A fitted model's guesses for known or invented materials:

ML-r2SCAN+rVV10 with HSE06 band edges run on Re(0001) on YOF(0001) (rhombohedral oxyfluoride structure) finished: electron barrier = 2.97 eV
ML-r2SCAN+rVV10 with HSE06 band edges run on Ru(0001) on BeO(11−20) finished: electron barrier = 5.32 eV